Surrogate-model predictions

OsP2(010) covered by Pd(111) / ML-r²SCAN+rVV10 (remark: this method failed a lab check: work of separation) / ideal work of separation: 3.63 J/m²
Pa(110) covered by VIr3(111) / ML-r²SCAN+rVV10 / ideal work of separation: 5.18 J/m²
NdOBr(001) covered by K2MgH4(001) / ML-r²SCAN+rVV10 / ideal work of separation: 0.21 J/m²
P63/mmc V2AlC(0001) on Pm-3m SrTl(111) / ML-r²SCAN+rVV10 / ideal work of separation: 2.66 J/m²
Pmmn Cu3Al(001) on Pmn21 Cu2MgSiSe4(010) / ML-r²SCAN+rVV10 (remark: this method failed a lab check: work of separation) / ideal work of separation: 1.02 J/m²
KLuS2(0001) covered by YOF(01-12) / ML-r²SCAN+rVV10 / ideal work of separation: 0.32 J/m²
Sr3SiO(100) covered by Ba2ZnAs2(010) / ML-r²SCAN+rVV10 / ideal work of separation: 0.72 J/m²
HfGeO4(001) covered by Nb5Se4(100) / ML-r²SCAN+rVV10 (remark: this method failed a lab check: work of separation) / ideal work of separation: 0.65 J/m²
ZrOS(100) covered by ThP(100) / ML-r²SCAN+rVV10 (remark: this method failed a lab check: work of separation) / ideal work of separation: 1.96 J/m²
TlBiS2(0001) covered by Mo2C(101) / ML-r²SCAN+rVV10 (remark: this method failed a lab check: work of separation) / ideal work of separation: 1.27 J/m²
SrSn2As2(0001) covered by YbHg(100) / ML-r²SCAN+rVV10 / ideal work of separation: 1.33 J/m²
Fm-3m CaF2(110) on Pm-3m Sr3BiN(110) / ML-r²SCAN+rVV10 / ideal work of separation: 0.75 J/m²
trigonal SiO2(10-10) covered by TbHg(110) / ML-r²SCAN+rVV10 (remark: this method failed a lab check: work of separation) / ideal work of separation: 3.03 J/m²
BaCu2O2(100) covered by BaMoO3(111) / ML-r²SCAN+rVV10 (remark: this method failed a lab check: work of separation) / ideal work of separation: 1.61 J/m²
NaErS2(10-14) covered by Pd3Sn(110) / ML-r²SCAN+rVV10 (remark: this method failed a lab check: work of separation) / ideal work of separation: 1.39 J/m²
Pm-3m SmRh(111) on P63/mmc WS2(0001) / ML-r²SCAN+rVV10 (remark: this method failed a lab check: work of separation) / ideal work of separation: 1.3 J/m²
Co2FeAl(100) covered by Cr3C2(001) / ML-r²SCAN+rVV10 / ideal work of separation: 5.32 J/m²
Cu3Au(111) on C-ended Ti3AlC(111) (antiperovskite structure) / ML-r²SCAN+rVV10 (remark: this method has passed no lab check, and failed one on pairs that react) / ideal work of separation: 3.04 J/m²
NbAs2(001) covered by Ti2N(110) / ML-r²SCAN+rVV10 / ideal work of separation: 4.48 J/m²
P4/mmm Sr2Nb5O9(001) on Cmcm YGe3(001) / ML-r²SCAN+rVV10 / ideal work of separation: 1.26 J/m²
Nb4N5(001) covered by ErSb(100) / ML-r²SCAN+rVV10 / ideal work of separation: 1.35 J/m²
TiSb2(101) covered by FePt(101) / ML-r²SCAN+rVV10 / ideal work of separation: 2.61 J/m²
Pbcn Mo2C(101) on I41/a NbO2(100) / ML-r²SCAN+rVV10 (remark: this method failed a lab check: work of separation) / ideal work of separation: 2.36 J/m²
KHgF3(100) covered by Sn(100) / ML-r²SCAN+rVV10 (remark: this method failed a lab check: work of separation) / ideal work of separation: 1.79 J/m²
P42/mnm GeO2(100) on I-42d CuPN2(101) / ML-r²SCAN+rVV10 / ideal work of separation: 1.26 J/m²
Cd(10-10) covered by ScB2(11-20) / ML-r²SCAN+rVV10 / ideal work of separation: 2.15 J/m²
Xe(100) covered by Pt(111) / ML-r²SCAN+rVV10 (remark: this method failed a lab check: work of separation) / ideal work of separation: 0.3 J/m²
GaS(0001) covered by Cs2O(0001) / ML-r²SCAN+rVV10 / ideal work of separation: 0.31 J/m²
NbGe2(10-10) covered by TiN(100) / ML-r²SCAN+rVV10 / ideal work of separation: 1.8 J/m²
TaMoN(001) covered by HoTl(111) / ML-r²SCAN+rVV10 / ideal work of separation: 1.77 J/m²
ScPt(110) covered by TiSb2(110) / ML-r²SCAN+rVV10 / ideal work of separation: 1.93 J/m²
Ta2O5(100) covered by ScPO4(110) / ML-r²SCAN+rVV10 / ideal work of separation: 1.66 J/m²